Estimates, from a fitted model

It is known that HfRuSb (P-62m) has an ML-estimated Debye characteristic temperature of 269 K.
fwiw the ML-estimated Debye temperature of Mn2.15Ir5B1.95P0.05 (P4/mbm) is 328 K
IIRC the ML-estimated characteristic Debye temperature of Sr₀.₂₅Ca₀.₇₅TiO₃ is around 649 K.
For YMg4Ge12, the room-temperature ML-estimated Debye temperature is 333 K.